All values below are estimates from a machine-learned model of what the named method would give, not calculations or measurements. Some random noise has been added.

Density functional theory with ML-estimated DFT (r2SCAN) puts the segregation energy (negative when the best interface site is more stable than a site inside the semiconductor) for titanium at an interstitial site at the interface that SiGe(001) forms with Zn (remark: an idealized interface) at -1.5 eV.
At the ML-estimated DFT (r2SCAN) level, the segregation energy (dopant energy at the best interface site minus that inside the semiconductor) for the Cr3Ga/Si(110) interface with the Hf_i defect (remark: an idealized interface) is -3.8 eV.
Going by ML-estimated DFT (r2SCAN), the segregation energy (dopant energy at the best interface site minus that inside the semiconductor) for interstitial cobalt in the interfacial region of La2Ni3/Ge(110) (remark: an idealized interface) should be -2.1 eV.
Method: ML-estimated hybrid DFT (HSE06); property: binding energy (positive if they attract) (between neutral defects); structure: the bismuth-nickel pair (BiCa–NiCa) in cubic CaF2; value: 1.03 eV.
Density functional theory with ML-estimated r2SCAN+rVV10 puts the relaxed film-substrate work of separation for HfSi2(111) coated with Nb(110), with carbon at an areal density of 2.6 nm^-2 at the boundary (remark: this method has passed no lab check, and failed one on pairs that react) at about 3.4 J/m².
Note on a substitutional Zn impurity at the Ca site next to an interstitial Zr atom (Zn_{Ca}–Zr_{i}) in cubic calcium difluoride: pairing energy (energy cost of separating the pair) for neutral pair from neutral constituents with ML-estimated hybrid DFT (HSE06) is 1.84 eV.
ML-estimated r2SCAN+rVV10 relaxed adhesion energy (work per area to split the interface, minimized over which surface keeps the impurity) for the Pd(111)/Ta2C(01-12) stack with 0.57 ML of nitrogen between the layers (remark: this method has passed no lab check, and failed one on pairs that react): about 1.5 J/m².
Note on the defect in Si-I made by adding the B_i defect to the dopant-decorated vacancy P3V (remark: all defects neutral): binding energy of the added interstitial with ML-estimated hybrid DFT (HSE06) is 4.9 eV.
At the ML-estimated hybrid DFT (HSE06) level, the binding energy of the complex (isolated defects minus complex) for neutral defects for a pair made of interstitial W and interstitial Cr (W_i–Cr_i) in zinc-blende SiGe (ordered alloy) is 1.1 eV.
Property: interstitial detachment energy (cost of moving the added interstitial far from the cluster, all species neutral); system: the W_i defect added to the Ga3V cluster in diamond-cubic Ge; ML-estimated hybrid DFT (HSE06) value: 2.60 eV.
The value we adopt for the ML-estimated hybrid DFT (HSE06) binding energy E<sub>b</sub> for neutral pair from neutral constituents (energy cost of separating the pair) of Re on Sn's site next to interstitial vanadium in rutile SnO2 (P42/mnm) is 2.7 eV.
In ML-estimated hybrid DFT (HSE06), the binding energy E_b (> 0 is attractive) for neutral pair from neutral constituents associated with F in an interstitial position next to Ru in an interstitial position in hexagonal lanthana (P-3m1) is about 4.0 eV.
